Estimates for ideal, clean interfaces

{"compound": "SrHfO₃(101) (Pnma) with a Ge(100) (Fd3̄m) overlayer", "method": "ML-estimated r²SCAN+rVV10", "ideal work of separation (W_sep) [J m-2]": 1.18}
{"compound": "SrO(100) (Fm3̄m) with a Cu₃NbS₄(100) (P4̄3m) overlayer", "method": "ML-estimated r²SCAN+rVV10", "ideal work of separation (W_sep) [J m-2]": 0.9}